Provenance: each value below was estimated by a machine-learned model emulating the named method, and none was calculated or measured. Some random noise has been added.

We consider the defect in Si (Fd-3m) made by adding an extra Al atom between lattice sites to a vacancy with two N on neighbouring lattice sites, for which the surrogate HSE06 interstitial trapping energy (energy before capture minus energy after, neutral charge states throughout) is 4.12 eV.
Based on surrogate HSE06, the incremental interstitial binding energy for an interstitial Ag atom held at a single MgV defect in Si (remark: all defects neutral) is estimated at 3.4 eV.
With the surrogate HSE06 functional, the overall cluster binding energy (all species neutral, positive when more stable than the fully separated parts) for a vacant site bordered by two Se and one Te in substitutional positions in germanium works out to about 7.0 eV.
If you need the pair binding energy (energy of the isolated neutral defects minus that of the neutral pair) for substitutional C adjacent to Be substituting for Ge in Ge, surrogate HSE06 gives 0.1 eV.
Within the surrogate HSE06 approximation, the neutral binding energy (referenced to the two isolated neutral defects, positive if pairing is favoured) for a defect pair in silicon with a single Cr interstitial next to Sc on the Si sublattice takes the value about 2.24 eV.
For a dopant-vacancy complex of composition Al2BeV in Si (Fd-3m), surrogate HSE06 gives the total association energy (energy released when the vacancy and all dopants come together, all species neutral) as 3.8 eV.
Modelling germanium containing the Li_Ge substitutional defect and interstitial Ru as nearest neighbours with surrogate HSE06, one finds that the pair binding strength (energy by which the neutral pair lies below its separate neutral constituents) is 2.32 eV.
In the surrogate HSE06 description of the first-neighbour pair formed by the Mn interstitial and the Ba_Ge substitutional defect in SiGe (F-43m), the binding energy (drop in energy from two distant neutral defects to one neutral pair) is 2.6 eV.
The surrogate HSE06 interstitial detachment energy (cost of moving the added interstitial far from the cluster, all species neutral) for the As3V cluster in germanium after capturing an extra Ta atom between lattice sites is 2.6 eV.
Evaluating the binding energy (neutral pair relative to its separate neutral parts, positive if bound) for the first-neighbour pair formed by one F atom in place of a host Ge atom and Cd occupying one Si site in SiGe, ordered as zinc blende (the real alloy is random) with surrogate HSE06 gives 2.3 eV.
Based on surrogate HSE06, the pair binding strength (energy by which the neutral pair lies below its separate neutral constituents) for one Pd atom in an interstitial position and S substituting for Si in adjacent positions in the SiGe, ordered as zinc blende (the real alloy is random) lattice is estimated at about 1.1 eV.
The surrogate HSE06 result for the neutral binding energy (referenced to the two isolated neutral defects, positive if pairing is favoured) of the Cu_i defect in the first coordination shell of Re on the Ge sublattice in germanium is 1.4 eV.
We report the surrogate HSE06 neutral binding energy (referenced to the two isolated neutral defects, positive if pairing is favoured) for substitutional Sc on the Ge site and vanadium at a site normally held by Ge in adjacent positions in the SiGe (F-43m) lattice as about 1.61 eV.
Result for an interstitial Li atom attached to a monovacancy with four Sn substituted in its first shell in Ge (Fd-3m), surrogate HSE06 level, trap binding energy (last interstitial only, all species neutral, positive if trapped): 0.92 eV.
The table lists the surrogate HSE06 capture energy (drop in energy on adding one neutral interstitial to the neutral cluster) for the Ta interstitial added to the SV complex in Ge (Fd-3m) as 3.2 eV.
Result for one Cu atom in an interstitial position with Sr occupying one Si site as its nearest neighbour in Si (Fd-3m), surrogate HSE06 level, neutral-pair binding energy: 2.3 eV.
Checked the surrogate HSE06 incremental binding energy (separate cluster and interstitial minus the combined complex, all neutral) for a single C4V defect in silicon after capturing an interstitial Mo atom and got 2.3 eV.
